Learned estimates of DFT results for materials that may not exist (not first-principles results):

AgPaF6 in R-3 was studied in ML-HSE06, where its estimated band-gap energy equals 4.32 eV. The (021) surface of In3Pt5B in Pmc21 was studied in ML-r²SCAN, where its γ_surf equals 1.13 J/m2.